Surrogate-model predictions

Compound, Method, Remark, Interfacial work of separation [J/m2]
orthorhombic V₃B₄(112)/hexagonal WSe₂(0001), surrogate r2SCAN+rVV10, this method failed a lab check: work of separation, 0.57
body-centered cubic Nb(110)/orthorhombic LaGaO₃(001), surrogate r2SCAN+rVV10, this method failed a lab check: work of separation, 2.72